Q: What does ML-r2SCAN meta-GGA give for SiO2/HfO2 (amorphous, oxide dipole layer with Ra/Sr = 75/25) (remark: a learned potential made the glass; this method failed a lab check; the HfO2 is largely crystalline)?
A: The ΔVt is -1.187 V.

Q: What does ML-r2SCAN meta-GGA give for Cu2IrO5 (space group No. 149)?
A: The room-temperature resistivity is 87 μΩ cm.

Q: What does ML-HSE06 with spin–orbit coupling give for a GaSb0.125As0.875/Ga0.625Al0.375As heterostructure, pseudomorphic on AlAs0.375P0.625(001) (remark: this method failed a lab check)?
A: The conduction band lineup (Al0.375Ga0.625As measured from GaAs0.875Sb0.125) is 0.20 eV.

Task: estimate the ML-r2SCAN+rVV10 with HSE06 band edges result for the P-6m2 MoP(10-11)/Pm-3m SrTiO3(110) contact (remark: this method failed a lab check).
Answer: n-SBH 0.18 eV